These calculated values have been blurred a little, so none is exact.

The interface segregation energy with respect to a bulk-like site in Si₀.₇₅Ge₀.₂₅ for the Si/Si₀.₇₅Ge₀.₂₅(001) heterojunction with Br incorporated interstitially at the interface (2D concentration of 1.66×10¹⁴ atoms per cm²) (remark: the alloy is an ordered stand-in), according to approximate r²SCAN, is about 0.05 eV.
If you need the segregation energy from bulk Si for the Si/Si₀.₇₅Ge₀.₂₅(001) heterostructure with Ga replacing an interfacial Ge or Si atom (2D concentration of 1.66×10¹⁴ atoms per cm²) (remark: the alloy is an ordered stand-in), approximate r²SCAN gives about -0.1 eV.
Checked the approximate r²SCAN interface segregation energy with respect to a bulk-like site in GaAs for N replacing As or P at the interface of In₀.₅Ga₀.₅P grown on GaAs(001) (2D concentration of 0.78×10¹⁴ atoms per cm²) and got -0.26 eV.
At the approximate r²SCAN level, the interface segregation energy with respect to a bulk-like site in In₀.₂₅Ga₀.₇₅N for substitutional S on the N site at the In₀.₂₅Ga₀.₇₅N/GaN(0001) interface (2D concentration of 2.85×10¹⁴ atoms per cm²) is about -0.17 eV.
Approximate HSE06 puts the interface segregation energy with respect to a bulk-like site in Al₀.₂₅Ga₀.₇₅As for interstitial H at the Al₀.₂₅Ga₀.₇₅As/GaAs(001) interface (2D concentration of 1.56×10¹⁴ atoms per cm²) at about 0.0 eV.
For interstitial sodium at the interface of Si₀.₅Ge₀.₅ grown on (110)-oriented silicon (2D concentration of 1.19×10¹⁴ atoms per cm²) (remark: the alloy is an ordered stand-in), the segregation energy from bulk Si expected from approximate r²SCAN is -0.3 eV.
Question: For the Si/Si₀.₇₅Ge₀.₂₅(001) heterostructure with As replacing an interfacial Ge or Si atom (2D concentration of 0.83×10¹⁴ atoms per cm²) (remark: the alloy is an ordered stand-in), what is the interface segregation energy with respect to a bulk-like site in Si₀.₇₅Ge₀.₂₅ in approximate r²SCAN? Answer: 0.0 eV.
What does approximate r²SCAN give for the interface segregation energy with respect to a bulk-like site in GaN of interstitial H at the In₀.₂₅Ga₀.₇₅N/GaN(0001) interface (2D concentration of 2.85×10¹⁴ atoms per cm²)? -0.62 eV.
If approximate r²SCAN is used for F as an interstitial at the interface of Si0.5Ge0.5 on Si(110) (1.19×10¹⁴ per cm²) (remark: the alloy is an ordered stand-in), the resulting segregation energy from bulk Si is about -0.1 eV.
Q: What is the approximate r²SCAN interface segregation energy with respect to a bulk-like site in Al₀.₂₅Ga₀.₇₅As for Zn replacing Al or Ga at the interface of Al₀.₂₅Ga₀.₇₅As grown on GaAs(001) (2D concentration of 1.56×10¹⁴ atoms per cm²)? A: -0.1 eV.
Question: For Al substituting for Si at the interface between GaP and the Si(001) substrate (2D concentration of 1.69×10¹⁴ atoms per cm²), what is the segregation energy from bulk Si in approximate HSE06? Answer: -1.1 eV.
The approximate r²SCAN interface segregation energy with respect to a bulk-like site in Si₀.₅Ge₀.₅ for Pb in place of Ge or Si at the interface of Si0.5Ge0.5 on Si(001) (0.84×10¹⁴ per cm²) (remark: the alloy is an ordered stand-in) is about 0.02 eV.
Modelling interstitial chlorine at the interface of Si₀.₅Ge₀.₅ grown on (111)-oriented silicon (2D concentration of 1.95×10¹⁴ atoms per cm²) (remark: the alloy is an ordered stand-in) with approximate HSE06, one finds that the segregation energy from bulk Si is about -0.20 eV.
Going by approximate HSE06, the interface segregation energy with respect to a bulk-like site in InP for Sn in place of Ga or In at the interface of In0.5Ga0.5As on InP(001) (1.43×10¹⁴ per cm²) should be -0.2 eV.
